Within ML-r2SCAN+rVV10, AgAlBa<sub>2</sub>S<sub>4</sub> in #14 is found to have an estimated E<sub>g</sub> of 2.69 eV.
Within an ML model of a learned potential, Si<sub>0.4</sub>Y<sub>0.34</sub>Mg<sub>0.26</sub>O<sub>1.57</sub> glass is found to have a mass per unit volume of 3.65 g/cm3.
Pnma CaMnO<sub>3</sub>(010) on a Cmc2<sub>1</sub> SrBi<sub>2</sub>Ta<sub>2</sub>O<sub>9</sub>(100) substrate was studied in ML-r2SCAN+rVV10 with HSE06 band edges, where its VBM of CaMnO<sub>3</sub> relative to SrBi<sub>2</sub>Ta<sub>2</sub>O<sub>9</sub> equals -0.05 eV.
the AlGaSe<sub>3</sub>Sr(011) surface in #2 was studied in ML-r²SCAN, where its IP equals 5.15 eV.
Within ML-r2SCAN+rVV10, Al<sub>15</sub>S<sub>8</sub>Se<sub>16</sub>Sn in #1 is found to have a bulk modulus B<sub>0</sub> of 26.7 GPa.
Within ML-DD-RSH-CAM, a nitrogen dopant on a phosphorus site (N<sub>P</sub>) in MgP<sub>2</sub>Zn<sub>3</sub> in #1 (remark: further charges may be stable) is found to have a (0/+) level relative to the valence band maximum of 0.01 eV.
Si<sub>0.62</sub>Mg<sub>0.24</sub>Al<sub>0.14</sub>O<sub>1.69</sub> glass was studied in ML-r2SCAN+rVV10 (remark: a learned potential made the glass), where its formation energy per atom equals -3.00 eV per atom.
Within ML-r²SCAN, the Ag<sub>2</sub>MgS<sub>4</sub>Sn(001) surface in #23 (from the bulk band edges) is found to have an IP of 5.51 eV.